Mg2Ta3VN8(110) slab [Fd-3m, #227], from the bulk band edges by ML-DFT (r2SCAN) => ionization energy 4.71 eV
ScGaO3 [P63cm], (11-20) surface, from the bulk band edges by ML-DFT (r2SCAN) => ionization energy 6.75 eV
Ba2YAlTe5(130) slab [Cmc21, #36], from the bulk band edges by ML-hybrid DFT (HSE06) => ionization energy 5.14 eV
Y2S3 [Fddd], (010) surface, from the bulk band edges by ML-hybrid DFT (HSE06) => ionization energy 6.07 eV